Machine-learning estimates, not calculations

estimated r²SCAN+rVV10 predicts that a film of Fd-3m YRh₂(111) on Fm-3m Ag(100) has a work of separation of 2.42 J/m².

estimated r²SCAN+rVV10 predicts that a Fe(110) coating on YF₃(111) (remark: this method failed a lab check: a work of adhesion's change between two substrates) has a work of separation of 0.89 J/m².

estimated r²SCAN+rVV10 gives a film of Pm-3m ScPt₃(100) on F-43m HfPdSn(100) (remark: this method failed a lab check: work of separation) a work of separation of 3.69 J/m².

estimated r²SCAN+rVV10 gives a film of Im-3m Ir₃Ge₇(110) on Pm-3m Ti₃AlC(100) a work of separation of 2.98 J/m².